In place of calculations or measurements, all entries below give a machine-learned model's estimate of what the named method would yield. Some random noise has been added.

Applied to the Sb-on-Si substitution sitting between the PtGe2 film and the Si(001) surface (remark: an idealized interface), ML-r2SCAN gives the minimum segregation energy (interface minus semiconductor interior, at the most favourable site) as about -1.0 eV.
Q: What is the ML-r2SCAN+rVV10 work of separation for the Ta(110)/ZrN(001) (rock salt structure) interface after the addition of 1.1e15 F atoms per square centimetre (remark: this method has passed no lab check, and failed one on pairs that react)? A: 1.6 J/m2.
Turning to the complex formed when interstitial Hf joins the Te4V complex in germanium, the ML-HSE06 incremental binding energy (separate cluster and interstitial minus the combined complex, all neutral) amounts to about 1.7 eV.
With exchange and correlation described by ML-r2SCAN+rVV10, the relaxed interfacial work of separation for the interface between Ga(010) and ThO2(110) (fluorite structure) containing O impurities at 7.2e14 cm⁻² (remark: this method failed a lab check: a work of adhesion's change between two substrates) is 1.5 J/m2.
Evaluating the overall binding energy for a single Se2Te2V defect in Ge (remark: all defects neutral) with ML-HSE06 gives about 8.7 eV.
The table lists the ML-HSE06 defect-pair binding energy for the nearest-neighbour configuration of Cl occupying one O site and one Ti atom in an interstitial position in rutile GeO2 (remark: all defects neutral) as about -0.61 eV.
According to ML-HSE06, the neutral-pair binding energy for the nearest-neighbour configuration of a vacancy on the Sr sublattice and one W atom in place of a host Sr atom in SrTiO3 equals 3.57 eV.
For the relaxed film-substrate work of separation for the Sn(100)/Mo2N(101) (anti-anatase structure) boundary decorated with 11.8 atoms/nm² of Cl (remark: not checked against measurements), the ML-r2SCAN value is 0.4 J/m².
Checked the ML-r2SCAN segregation energy per atom (most stable interface position minus a position inside the semiconductor) for an interface between Pb and Ge(001) containing substitutional Be (remark: an idealized interface) and got -0.3 eV.
For one B atom in an interstitial position at the interface of Si(001) with an overlayer of amorphous Al2Mg2O5 (remark: an idealized interface; a learned potential made the glass), ML-r2SCAN gives the dopant segregation energy (best interface site relative to the semiconductor interior, negative if the interface is preferred) as -1.59 eV.
Estimated binding energy (energy released when two neutral defects form a neutral pair) for a complex of Ag at a site normally held by Ge and Ru at an interstitial site at nearest-neighbour separation in GeO2 (P42/mnm) (ML-HSE06): 3.55 eV.
The ML-HSE06 data give the neutral complex binding energy for Ge substituting for Zn in the first coordination shell of Al at an interstitial site in zinc-blende ZnTe as 1.4 eV.
Density functional theory with ML-r2SCAN+rVV10 puts the relaxed work of separation for the interface between Cu(001) and TaN(110) (rock salt structure) containing B at an areal density of 12.2 nm^-2 (remark: this method has passed no lab check, and failed one on pairs that react) at 3.4 J/m².
The ML-r2SCAN prediction for the relaxed separation work of Bi(0001)/VC(001) (rock salt structure) with P at a coverage of 0.83 ML between film and substrate (remark: not checked against measurements) is about 0.0 J/m2.
Within the ML-HSE06 approximation, the neutral-state binding energy for the O_Si substitutional defect adjacent to a single O atom replacing Si in SiGe takes the value 1.1 eV.
For reference, the ML-HSE06 pairing energy (isolated neutral defects minus neutral pair, positive if bound) for one Ag atom adsorbed on the sheet as a nearest neighbour of one Ni atom adsorbed on the sheet in monolayer WSe2 is about 1.6 eV.
